These calculated values have been blurred a little, so none is exact

Compound, Symmetry, System, Theory, Remark, Result
diamond-cubic germanium, "Fd-3m, #227", substitutional P dopant adjacent to a substitutional Sb dopant, approximate HSE06 hybrid DFT, -, binding energy for (P_Ge–Sb_Ge)[+2] formed from P_Ge[+1] + Sb_Ge[+1] (energy released on pairing) -0.26 eV
cubic indium sesquioxide, -, In-site Ga adjacent to In-site Si, approximate HSE06 hybrid DFT, -, binding energy for (Ga_In–Si_In)[+2] formed from Ga_In[+1] + Si_In[+1] (energy released on pairing) 0.3 eV
indium gallium zinc oxide, "P2/m, #10", "antisite Ga on the Zn sublattice adjacent to Ga-site Si, an ordered alloy", approximate HSE06 hybrid DFT, -, binding energy for Fermi energy at the valence band edge (energy released on pairing) -0.32 eV
HfO2, Pca21, Y on Hf's site next to a vacancy of O, approximate HSE06 hybrid DFT, -, binding energy for neutral pair from neutral constituents (energy released on pairing) 3.51 eV
β-gallia, "C2/m, #12", O-site S adjacent to interstitial H, approximate HSE06 hybrid DFT, -, binding energy for (S_O–H_i)[+3] formed from S_O[+2] + H_i[+1] (energy released on pairing) -0.86 eV
rutile stannic oxide, "P4_2/mnm, #136", Sn-site Nb adjacent to a Sn-site vacancy, approximate HSE06 hybrid DFT, the host may rearrange around Nb_Sn–v_Sn(0); Nb_Sn–v_Sn can rearrange into a lower defect; v_Sn(0) can rearrange into a lower defect; the host may rearrange around v_Sn(0); v_Sn can rearrange into a lower defect, binding energy for neutral pair from neutral constituents (energy released on pairing) 3.65 eV
β-trisilicon tetranitride, "P6_3/m, #176", Si-site Mg adjacent to a N-site vacancy, approximate HSE06 hybrid DFT, -, binding energy for Fermi energy at the conduction band edge (energy released on pairing) -1.42 eV
hafnium zirconate, "Pc, #7", "O-site N adjacent to O-site N, an ordered alloy", approximate HSE06 hybrid DFT, -, binding energy for (N_O–N_O)[−2] formed from N_O[−1] + N_O[−1] (energy released on pairing) -0.21 eV
periclase (magnesia), -, O-site F adjacent to Mg-site Sc, approximate HSE06 hybrid DFT, -, binding energy for (F_O–Sc_Mg)[+2] formed from F_O[+1] + Sc_Mg[+1] (energy released on pairing) -0.76 eV
ZnTe, F-43m, N on Te's site next to P on Te's site, approximate HSE06 hybrid DFT, -, binding energy for (N_Te–P_Te)[−2] formed from N_Te[−1] + P_Te[−1] (energy released on pairing) -0.04 eV
rutile germanium oxide, "P4_2/mnm, #136", Ge-site As adjacent to O-site F, approximate HSE06 hybrid DFT, -, binding energy for Fermi energy at the valence band edge (energy released on pairing) -0.48 eV
α-quartz SiO2, P3221, B on Si's site next to a vacancy of O, approximate HSE06 hybrid DFT, -, binding energy for (B_Si–V_O)[−1] formed from B_Si[−1] + V_O[0] (energy released on pairing) -0.58 eV
3C-SiC, F-43m, Al on Si's site next to a vacancy of C, approximate HSE06 hybrid DFT, -, binding energy for (Al_Si–V_C)[0] formed from Al_Si[−1] + V_C[+1] (energy released on pairing) 1.43 eV
fluorite calcium difluoride, -, Ca-site Y adjacent to interstitial H, approximate HSE06 hybrid DFT, -, binding energy for neutral pair from neutral constituents (energy released on pairing) 4.1 eV
α-gallium(III) nitride, -, N-site S adjacent to a Ga-site vacancy, approximate HSE06 hybrid DFT, S_N–v_Ga can rearrange into a lower defect, binding energy for neutral pair from neutral constituents (energy released on pairing) 4.36 eV
corundum (aluminium oxide), -, Al-site Ti adjacent to Al-site Zr, approximate HSE06 hybrid DFT, -, binding energy for (Ti_Al–Zr_Al)[+1] formed from Ti_Al[0] + Zr_Al[+1] (energy released on pairing) 0.15 eV
zincblende cadmium(II) telluride, -, Cd-site Ag adjacent to Te-site As, approximate HSE06 hybrid DFT, the host may rearrange around As_Te(+1), binding energy for (Ag_Cd–As_Te)[+2] formed from Ag_Cd[0] + As_Te[+1] + h⁺ (energy released on pairing) 0.69 eV
wurtzite AlN, P63mc, Li on Al's site next to Zn on Al's site, approximate HSE06 hybrid DFT, -, binding energy for (Li_Al–Zn_Al)[−1] formed from Li_Al[0] + Zn_Al[−1] (energy released on pairing) 0.16 eV
diamond cubic Si, Fd-3m, Sn on Si's site next to interstitial C, approximate HSE06 hybrid DFT, -, binding energy for (Sn_Si–C_i)[−1] formed from Sn_Si[0] + C_i[−1] (energy released on pairing) 0.63 eV
monoclinic zirconium oxide, "P2_1/c, #14", O-site C adjacent to O-site C, approximate HSE06 hybrid DFT, a level of C_O–C_O may be missing, binding energy for neutral pair from neutral constituents (energy released on pairing) 4.47 eV
rhombohedral LaAlO3, R-3c, F on O's site next to Mg on Al's site, approximate HSE06 hybrid DFT, -, binding energy for (F_O–Mg_Al)[0] formed from F_O[+1] + Mg_Al[−1] (energy released on pairing) 0.3 eV
zincblende indium(III) phosphide, -, P-site Se adjacent to In-site Sn, approximate HSE06 hybrid DFT, -, binding energy for neutral pair from neutral constituents (energy released on pairing) -0.37 eV
zincblende SiGe, "F-43m, #216", "Si-site P adjacent to a Ge-site vacancy, an ordered alloy", approximate HSE06 hybrid DFT, P_Si–v_Ge(0) can rearrange into a lower defect; P_Si(+1) can rearrange into a lower defect; v_Ge(0) can rearrange into a lower defect, binding energy for neutral pair from neutral constituents (energy released on pairing) 1.35 eV
3C-gallium(III) phosphide, -, Ga-site Zn adjacent to interstitial H, approximate HSE06 hybrid DFT, -, binding energy for (Zn_Ga–H_i)[0] formed from Zn_Ga[−1] + H_i[+1] (energy released on pairing) 1.1 eV